Surrogate-model predictions

## CsCl-type ErMg (100) with a tetragonal Mo<sub>2</sub>B (211) overlayer
ML-estimated r2SCAN+rVV10 results
work of separation: 3.37 J/m²

## trigonal GaPO<sub>4</sub> (10-10) with a rhombohedral KPrO<sub>2</sub> (10-14) overlayer
ML-estimated r2SCAN+rVV10 results
work of separation: 0.91 J/m²

## tetragonal CaO<sub>2</sub> (001) with an anticotunnite Cs<sub>2</sub>S (100) overlayer
ML-estimated r2SCAN+rVV10 results
work of separation: 0.39 J/m²

## W(110) on VSi-ended V3Si(001) (A15 structure)
ML-estimated r2SCAN+rVV10 results
remark: this method has passed no lab check, and failed one on pairs that react
work of separation: 5.44 J/m²

## Fddd TiSi2(111) on P63/mmc Ti(0001)
ML-estimated r2SCAN+rVV10 results
work of separation: 3.88 J/m²

## rhombohedral RbErS<sub>2</sub> (10-11) with a MgCu2-type ZrW<sub>2</sub> (110) overlayer
ML-estimated r2SCAN+rVV10 results
remark: this method failed a lab check: work of separation
work of separation: 1.53 J/m²

## orthorhombic LaBO<sub>3</sub> (101) with a tetragonal AgYTe<sub>2</sub> (001) overlayer
ML-estimated r2SCAN+rVV10 results
work of separation: 0.98 J/m²

## Fm-3m NiSi2(111) on I4/mcm Ta2Si(112)
ML-estimated r2SCAN+rVV10 results
work of separation: 3.61 J/m²

## tetragonal CoPt (100) with a bcc Cr (110) overlayer
ML-estimated r2SCAN+rVV10 results
work of separation: 4.93 J/m²

## Zn (0001)/B-terminated Ta<sub>2</sub>B (001) stack
ML-estimated r2SCAN+rVV10 results
remark: this method has passed no lab check, and failed one on pairs that react
work of separation: 2.32 J/m²

## monoclinic Co<sub>2</sub>Al<sub>9</sub> (001) with a body-centered cubic V (100) overlayer
ML-estimated r2SCAN+rVV10 results
work of separation: 4.42 J/m²

## GeSb2Te4(0001)/Cu2ZnGeS4(001) junction
ML-estimated r2SCAN+rVV10 results
work of separation: 0.45 J/m²

## cubic ZnTe (110) with a tetragonal ZnF<sub>2</sub> (110) overlayer
ML-estimated r2SCAN+rVV10 results
work of separation: 0.31 J/m²

## monoclinic Ni<sub>3</sub>Sn<sub>4</sub> (100) with a MgCu2-type ZrW<sub>2</sub> (100) overlayer
ML-estimated r2SCAN+rVV10 results
work of separation: 4.37 J/m²

## hexagonal Tc (0001) with a W5Si3-type V<sub>5</sub>Si<sub>3</sub> (100) overlayer
ML-estimated r2SCAN+rVV10 results
work of separation: 5.16 J/m²

## hexagonal Hf (10-10) with a hexagonal TaSi<sub>2</sub> (10-11) overlayer
ML-estimated r2SCAN+rVV10 results
work of separation: 4.22 J/m²

## Ir(001) on C(110) (diamond structure)
ML-estimated r2SCAN+rVV10 results
remark: this method failed its lab check
work of separation: 4.91 J/m²

## rhombohedral RbDyO<sub>2</sub> (0001) with a tetragonal NbAs (001) overlayer
ML-estimated r2SCAN+rVV10 results
remark: this method failed a lab check: work of separation
work of separation: 0.32 J/m²

## orthorhombic Ca<sub>2</sub>Sn (001) with a cubic LaZn (110) overlayer
ML-estimated r2SCAN+rVV10 results
remark: this method failed a lab check: work of separation
work of separation: 1.18 J/m²

## orthorhombic Bi<sub>2</sub>SiO<sub>5</sub> (110) with a tetragonal CaHCl (001) overlayer
ML-estimated r2SCAN+rVV10 results
work of separation: 0.14 J/m²

## Pm-3m YB6(111) on Pnnm CuSe2(010)
ML-estimated r2SCAN+rVV10 results
work of separation: 0.96 J/m²

## cubic Cu<sub>3</sub>Au (100) with a tetragonal Zr<sub>2</sub>Ni (110) overlayer
ML-estimated r2SCAN+rVV10 results
work of separation: 3.57 J/m²

## Fm-3m Ag(100) on P63/mmc Mg(0001)
ML-estimated r2SCAN+rVV10 results
work of separation: 1.87 J/m²

## trigonal BeF<sub>2</sub> (10-11) with a tetragonal Rb<sub>2</sub>CaH<sub>4</sub> (001) overlayer
ML-estimated r2SCAN+rVV10 results
work of separation: 0.36 J/m²

## tetragonal Cu<sub>2</sub>ZnGeSe<sub>4</sub> (101) with an orthorhombic Pd<sub>2</sub>B (110) overlayer
ML-estimated r2SCAN+rVV10 results
remark: this method failed a lab check: work of separation
work of separation: 1.43 J/m²

## face-centered cubic Au (100) with a rhombohedral Pt<sub>3</sub>Te<sub>4</sub> (0001) overlayer
ML-estimated r2SCAN+rVV10 results
work of separation: 1.27 J/m²

## tetragonal Nb<sub>3</sub>B<sub>2</sub> (100) with a hexagonal Pt<sub>2</sub>Si<sub>3</sub> (10-10) overlayer
ML-estimated r2SCAN+rVV10 results
work of separation: 3.54 J/m²

## NiAl (110)/SrF<sub>2</sub> (111) stack
ML-estimated r2SCAN+rVV10 results
remark: this method failed a lab check: a work of adhesion's change between two substrates
work of separation: 0.52 J/m²

## tetragonal CuBSe<sub>2</sub> (101) with a TaN (10-11) [P-62m] overlayer
ML-estimated r2SCAN+rVV10 results
remark: this method failed a lab check: work of separation
work of separation: 2.21 J/m²

## orthorhombic V<sub>6</sub>Si<sub>5</sub> (110) with a tetragonal TaO<sub>2</sub> (100) overlayer
ML-estimated r2SCAN+rVV10 results
work of separation: 1.95 J/m²

## half-Heusler LiAlGe (110) with a tetragonal CuGaTe<sub>2</sub> (110) overlayer
ML-estimated r2SCAN+rVV10 results
work of separation: 1.39 J/m²

## Os (0001)/Ta<sub>3</sub>N<sub>5</sub> (011) stack
ML-estimated r2SCAN+rVV10 results
remark: this method failed its lab check
work of separation: 2.03 J/m²